AlTi4N3(0001) [P63/mmc] on a SrTiO3(100) [Pm-3m] substrate | ML-r²SCAN+rVV10 with HSE06 band edges (remark: this method failed a lab check) | Schottky barrier Φn: 0.10 eV
P-3m1 Ho2O2Se(01-11) on Fm-3m CsF(100) | ML-r²SCAN+rVV10 with HSE06 band edges (remark: 4f levels left out) | valence band offset ΔEv (positive if lower in the substrate): 4.49 eV
La2Pd3Ir2Te4 (C2) | ML-r2SCAN meta-GGA | incompressibility: 91 GPa
Al-Hf-O glass (cation ratio Al:Hf = 69:31) | ML-r²SCAN+rVV10 (remark: a learned potential made the glass) | Young's modulus: 157 GPa
Bi(0001)/In2O3(11−20) (corundum type) stack | ML-r²SCAN+rVV10 (remark: this method failed a lab check) | interface separation energy: 0.56 J m⁻²
Ga2GeSe (I-42d), Pr on Ga's site | ML-r²SCAN with HSE06 band edges (remark: further charges may be stable; 4f levels left out) | transition level ε(+1/0) measured from the VBM: 0.36 eV
amorphous TiO1.71N0.19/GaP | ML-r²SCAN with hybrid band edges (remark: a learned potential made the glass; this method failed a lab check) | conduction band offset (insulator relative to the semiconductor): -0.09 eV
(101) tetragonal NiMgN surface (P42/mmc) | ML-r2SCAN meta-GGA | vacuum work function: 3.49 eV
cubic Ti3Fe3Na4O12I (P-43n) | ML-r2SCAN meta-GGA | CBM effective mass: 24.9 m₀
chromium-nickel glass (68 at.% Cr and 32 at.% Ni, density 2.146 g/cm³) | ML-r²SCAN+rVV10 (remark: a learned potential made the glass) | Young's modulus: 140 GPa
monoclinic ThRb2Cl6 (P21/c) | ML-r²SCAN+rVV10 | CBM effective mass: 26.9 m₀
monoclinic TbN3O9 (P21/c) | ML-r²SCAN+rVV10 (remark: without LO-TO splitting) | maximum zone-center phonon frequency (no LO-TO splitting): 1598 1/cm
InxGa1−xAs (x = 0.25)/GaAs1−xSbx (x = 0.8125), strained to GaSb (110) | ML-HSE06+SOC (remark: this method failed a lab check) | valence band offset ΔEv (positive if lower in the second layer): -0.32 eV
triclinic CoPrH6 (P-1) | ML-r2SCAN meta-GGA | ΔEf: -0.38 eV atom⁻¹
orthorhombic Na3EuSr2O7 (Pmmm) | ML-HSE06 hybrid DFT | estimated E_gap: 1.32 eV
rhombohedral Zn17ZrCa (R3m) | ML-r2SCAN meta-GGA | estimated E_gap: 0.00 eV
(100) orthorhombic MgSe2 surface (Pnnm) | ML-r²SCAN+rVV10 | ionization potential (IP): 5.61 eV
rhombohedral HfCr2MgS6 (R3) | ML-r2SCAN meta-GGA | CBM effective mass: 1.33 m₀
amorphous As51La49 oxide | ML-HSE06 hybrid DFT (remark: a learned potential made the glass) | estimated electronic band gap taking tail states into account: 4.98 eV
RaSi2P2 (P42mc), Si and Ra on each other's sites, charge: 0 | ML-r²SCAN+rVV10 | formation energy of a pair of neighbouring anti-site defects: 4.72 eV
tetragonal ZnMn6Hf3TeO12 (P-421m) | ML-r²SCAN+rVV10 | incompressibility: 132 GPa
amorphous SiO2/HfO2 with an oxide layer of 75% Ag and 25% Al | ML-r2SCAN meta-GGA (remark: a learned potential made the glass; this method failed a lab check; the HfO2 is largely crystalline) | Vth shift: -0.799 V
orthorhombic Au2PdLa (Cmcm) | ML-r2SCAN meta-GGA | incompressibility: 104 GPa
La-Al-Si-O glass (cation ratio La:Al:Si = 40:39:21) | ML-r2SCAN meta-GGA (remark: a learned potential made the glass) | estimated electronic band gap taking tail states into account: 4.30 eV
ScSb3Te6 (R-3m), Mg on Sb's site | ML-r²SCAN+rVV10 with HSE06 band edges (remark: further charges may be stable) | transition level ε(0/-1) measured from the VBM: 0.00 eV
Eu/Ga2AsP(110) Schottky contact | ML-r2SCAN meta-GGA | interfacial energy: -2.46 J m⁻²
fcc Rh, single aluminum impurity atom | ML-r2SCAN meta-GGA | E_sol relative to the pure solute element: -2.01 eV
KBr2 (Pnna) | ML-HSE06 hybrid DFT | ion-clamped dielectric constant: 3.29
YMgS2F (P21/m) | ML-r2SCAN meta-GGA | ΔEf: -2.64 eV atom⁻¹
orthorhombic TiBi2O5 (Cmc21) | ML-r²SCANh | ion-clamped dielectric constant: 4.78
(110) tetragonal Ni2RuTi surface (I4/mmm) | ML-r2SCAN meta-GGA | vacuum work function: 4.28 eV
cubic Cu6AsPO8 (P-43m) | ML-r2SCAN meta-GGA (remark: without LO-TO splitting) | maximum zone-center phonon frequency (no LO-TO splitting): 930 1/cm